# Machine-learning estimates for real and hypothetical materials (not first-principles results)

Calculations on Si0.75Ge0.25/In0.1875Ga0.8125As on Ge(001) with ML-HSE06 + spin-orbit coupling (remark: this method failed a lab check) yield a VBO (first layer − the second layer) of 0.02 eV.
Calculations on an In$_{0.6875}$Ga$_{0.3125}$As$_{0.5625}$P$_{0.4375}$/In$_{0.1875}$Al$_{0.8125}$As$_{0.4375}$Sb$_{0.5625}$ heterostructure (substrate: GaSb(110)) with ML-HSE06 + spin-orbit coupling (remark: this method failed a lab check) yield a VBO (first layer − the second layer) of -0.10 eV.
With ML-HSE06 + spin-orbit coupling, we obtain for an Al$_{0.3125}$Ga$_{0.6875}$As$_{0.9375}$P$_{0.0625}$/In$_{0.8125}$Ga$_{0.1875}$As$_{0.25}$P$_{0.75}$ heterostructure (substrate: Si$_{0.34375}$Ge$_{0.65625}$(001)) (remark: this method failed a lab check) a VBO (first layer − the second layer) of -0.03 eV.
With ML-HSE06 + spin-orbit coupling, we obtain for In0.8125Ga0.1875As0.375P0.625/In0.5625Al0.1875Ga0.25As on Cd0.125Mg0.875Se(110) (remark: this method failed a lab check) a VBO (first layer − the second layer) of -0.12 eV.
Calculations on a Ge/In$_{x}$Al$_{1-x}$P (x = 0.125) heterostructure (substrate: GaAs(001)) with ML-HSE06 + spin-orbit coupling (remark: this method failed a lab check) yield a VBO (first layer − the second layer) of 1.47 eV.
With ML-HSE06 + spin-orbit coupling, we obtain for an AlAs/Al$_{x}$Ga$_{1-x}$N (x = 0.4375) heterostructure (substrate: GaN(0001)) (remark: this method failed a lab check) a VBO (first layer − the second layer) of 0.87 eV.
Calculations on MgTe/Zn0.3125Cd0.6875Se0.125Te0.875 on CdTe(001) with ML-HSE06 + spin-orbit coupling (remark: this method failed a lab check) yield a VBO (first layer − the second layer) of -0.70 eV.
With ML-HSE06 + spin-orbit coupling, we obtain for AlAs0.25P0.75/AlAs0.5P0.5 on ZnSe(110) (remark: this method failed a lab check) a VBO (first layer − the second layer) of -0.09 eV.
With ML-HSE06 + spin-orbit coupling, we obtain for a CdSe/In$_{x}$Al$_{1-x}$P (x = 0.875) heterostructure (substrate: In$_{0.25}$Ga$_{0.75}$Sb(001)) (remark: this method failed a lab check) a VBO (first layer − the second layer) of -0.51 eV.
Calculations on an In$_{0.25}$Al$_{0.25}$Ga$_{0.5}$As/Al$_{0.4375}$Ga$_{0.5625}$As$_{0.5}$Sb$_{0.5}$ heterostructure (substrate: GaAs(110)) with ML-HSE06 + spin-orbit coupling (remark: this method failed a lab check) yield a VBO (first layer − the second layer) of -0.49 eV.
With ML-HSE06 + spin-orbit coupling, we obtain for an In$_{0.375}$Al$_{0.5625}$Ga$_{0.0625}$N/Mg$_{x}$Zn$_{1-x}$O (x = 0.125) heterostructure (substrate: AlN(0001)) (remark: this method failed a lab check) a VBO (first layer − the second layer) of 0.13 eV.
Calculations on a Hg$_{0.375}$Zn$_{0.625}$S$_{0.125}$Te$_{0.875}$/InAs$_{1-x}$P$_{x}$ (x = 0.5) heterostructure (substrate: In$_{0.125}$Al$_{0.875}$Sb(001)) with ML-HSE06 + spin-orbit coupling (remark: this method failed a lab check) yield a VBO (first layer − the second layer) of 0.11 eV.